Machine-learning estimates.

With ML-r2SCAN meta-GGA, we obtain for monoclinic Ge2O(BO3)2 in Cm, monoclinic an ε∞ (r2SCAN) of 2.4.
With ML-r2SCAN meta-GGA, we obtain for monoclinic Sr2Cu2US5 in C2/m, monoclinic a clamped-ion dielectric permittivity ε(∞) of 7.0.
With ML-r2SCAN meta-GGA, we obtain for johachidolite (CaAlB3O7) a clamped-ion dielectric permittivity ε(∞) of 3.1.
Calculations on gamma-BaP2O6 with ML-r2SCAN meta-GGA yield an ε∞ (r2SCAN) of 2.6.